Surrogate-model predictions

| Compound | Method | Remark | Result |
|---|---|---|---|
| cubic SiC2N4 (110)/cubic LiBr (110) junction | surrogate r2SCAN+rVV10 | - | work of separation (WoS) 0.59 J/m2 |
| trigonal Ti2O (01-11)/monoclinic TaAs2 (20-1) junction | surrogate r2SCAN+rVV10 | - | work of separation (WoS) 3.13 J/m2 |
| tetragonal LaOF (100)/orthorhombic CrSBr (001) junction | surrogate r2SCAN+rVV10 | - | work of separation (WoS) 0.32 J/m2 |
| C2/m Lu2Si2O7(110) on P-3m1 Cs2PtC2(11-20) | surrogate r2SCAN+rVV10 | - | work of separation (WoS) 0.61 J/m2 |
| Zn (0001) bonded to rutile-structured GeO2 (100) | surrogate r2SCAN+rVV10 | this method failed a lab check: a work of adhesion's change between two substrates | interfacial cleavage energy 0.41 J/m2 |
| orthorhombic SiS2 (010)/monoclinic As2Te3 (001) junction | surrogate r2SCAN+rVV10 | - | work of separation (WoS) 0.22 J/m2 |
| hexagonal Hf (0001)/hexagonal Ti (10-11) junction | surrogate r2SCAN+rVV10 | - | work of separation (WoS) 4.08 J/m2 |
| orthorhombic Ag3Sn (001)/cubic Pd16S7 (110) junction | surrogate r2SCAN+rVV10 | - | work of separation (WoS) 2.28 J/m2 |
| cubic ZrRh3 (110)/cubic AlP (110) junction | surrogate r2SCAN+rVV10 | this method failed a lab check: work of separation | work of separation (WoS) 3.54 J/m2 |
| monoclinic Pt3Si (11-1)/orthorhombic BiVO4 (010) junction | surrogate r2SCAN+rVV10 | this method failed a lab check: work of separation | work of separation (WoS) 0.98 J/m2 |
| I4/mmm Gd2BiO2(001) on Pm-3m BaMoO3(110) | surrogate r2SCAN+rVV10 | - | work of separation (WoS) 2.17 J/m2 |
| Cu3Au-type NbIr3 (110)/cubic MgAl2O4 (110) junction | surrogate r2SCAN+rVV10 | this method failed a lab check: work of separation | work of separation (WoS) 2.13 J/m2 |
| hexagonal Sc5Ge3 (10-10)/tetragonal FePt (001) junction | surrogate r2SCAN+rVV10 | - | work of separation (WoS) 3.88 J/m2 |
| cubic LiBr (100)/orthorhombic LaRhO3 (001) junction | surrogate r2SCAN+rVV10 | - | work of separation (WoS) 0.95 J/m2 |
| cubic TmMg (110)/B2 TmTl (110) junction | surrogate r2SCAN+rVV10 | - | work of separation (WoS) 2.3 J/m2 |
| Cmcm CrB(010) on I4/mcm KInTe2(100) | surrogate r2SCAN+rVV10 | this method failed a lab check: work of separation | work of separation (WoS) 1.84 J/m2 |
| tetragonal Sn (101)/monoclinic V2O5 (001) junction | surrogate r2SCAN+rVV10 | this method failed a lab check: work of separation | work of separation (WoS) 0.78 J/m2 |
| B2 NdCd (111)/trigonal HfS2 (0001) junction | surrogate r2SCAN+rVV10 | this method failed a lab check: work of separation | work of separation (WoS) 1.58 J/m2 |
| cubic TaIr3 (110)/CsCl-type TbMg (100) junction | surrogate r2SCAN+rVV10 | - | work of separation (WoS) 4.5 J/m2 |
| monoclinic Hf2Te (100)/hexagonal Re (10-11) junction | surrogate r2SCAN+rVV10 | - | work of separation (WoS) 3.31 J/m2 |
| tetragonal Ti5Te4 (110)/cubic pyrochlore Ca2Ta2O7 (100) junction | surrogate r2SCAN+rVV10 | this method failed a lab check: work of separation | work of separation (WoS) 0.82 J/m2 |
| orthorhombic Zr2Se (010)/trigonal Te (10-10) junction | surrogate r2SCAN+rVV10 | this method failed a lab check: work of separation | work of separation (WoS) 2.43 J/m2 |
| orthorhombic CoB (210)/orthorhombic perovskite BaTiO3 (010) junction | surrogate r2SCAN+rVV10 | this method failed a lab check: work of separation | work of separation (WoS) 1.1 J/m2 |
| β-Ta2N (11-2-1)/MgCu2-type NdPt2 (111) junction | surrogate r2SCAN+rVV10 | - | work of separation (WoS) 3.39 J/m2 |
| Zn (0001) bonded to OsO2 (110) | surrogate r2SCAN+rVV10 | this method has passed no lab check, and failed one on pairs that react | interfacial cleavage energy 1.54 J/m2 |
| hexagonal Pt2Ge (10-10)/orthorhombic Ti9Se2 (010) junction | surrogate r2SCAN+rVV10 | - | work of separation (WoS) 3.24 J/m2 |
| orthorhombic HfSi2 (010)/orthorhombic AlInN2 (010) [wurtzite (10-10)] junction | surrogate r2SCAN+rVV10 | this method failed a lab check: work of separation | work of separation (WoS) 2.57 J/m2 |
| cubic MgPd (100)/hexagonal Pt2Ge (10-10) junction | surrogate r2SCAN+rVV10 | - | work of separation (WoS) 3.25 J/m2 |
| B1 KF (100)/trigonal BaMg2As2 (0001) junction | surrogate r2SCAN+rVV10 | - | work of separation (WoS) 0.66 J/m2 |
| rhombohedral Bi (01-15)/cubic Laves phase LuIr2 (111) junction | surrogate r2SCAN+rVV10 | - | work of separation (WoS) 1.99 J/m2 |
| cubic ZrRu (111)/rhombohedral Al2O3 (0001) junction | surrogate r2SCAN+rVV10 | this method failed a lab check: work of separation | work of separation (WoS) 3.42 J/m2 |
| face-centered cubic Pt (100)/tetragonal AlInP2 (112) [zincblende (110)] junction | surrogate r2SCAN+rVV10 | this method failed a lab check: work of separation | work of separation (WoS) 3.63 J/m2 |